According to ML-r²SCAN with HSE06's shift, non-crystalline La₀.₃₉Ba₀.₂₈Zr₀.₂₃Ti₀.₁O₁.₅₂ (remark: a learned potential made the glass; this method failed a lab check) has a predicted Tauc gap of 4.82 eV.
According to ML-r²SCAN with hybrid band edges, the MoTe₂ monolayer–a-Mg₀.₇Ta₀.₃O₁.₄₅ interface (remark: a learned potential made the glass; this method failed a lab check) has an electron barrier of 2.25 eV.
At the ML-r²SCAN+rVV10 level, Ba₃RaCl₆O in C2/c (at T = 300 K) shows an isotopically pure lattice thermal conductivity of 0.84 W/(m K).
At the ML-r2SCAN level, Cs₂Rb₄Ca₃Zn₃H₁₈ in Fm-3m shows a hole mass of 1.26 m_e.
According to ML-r2SCAN, the germanium–rhodium anti-site defect pair in SrRh₂Ge₂ in I4/mmm (charge: 0) has an energy to exchange two nearby atoms of 3.68 eV.
At the ML-r²SCAN+rVV10 with HSE06 band edges level, Ti₃SiC₂(0001) on a cubic C(111) substrate, lattice match 2 (remark: this method failed a lab check) shows an electron barrier of 4.37 eV.
At the ML-r²SCAN+rVV10 level, non-crystalline Te₀.₅₃Si₀.₃₅W₀.₁₂ (remark: a learned potential made the glass) shows a density of 4.97 g/cm³.
At the ML-r2SCAN level, a-Co₀.₈₈B₀.₀₆Fe₀.₀₆ (remark: a learned potential made the glass) shows a density of 8.66 g/cm³.
At the ML-r2SCAN level, the Cu₄GeSe₄(11-20) surface in R3m shows a work function of 5.27 eV.
At the ML-HSE06 level, NaSmB₂S₆ in P-1 (remark: 4f levels left out) shows a predicted band gap of 3.05 eV.
At the ML model of a dielectric-dependent hybrid+SOC level, La0.5Y0.5GaO3/NaNbO3 on SrTiO3(001) (remark: this method failed a lab check) shows an electron barrier from the first layer into the second of -2.48 eV.
According to ML-r²SCAN+rVV10, the (021) surface of Ba2SbAs in Cmcm has a surface energy of 0.57 J/m2.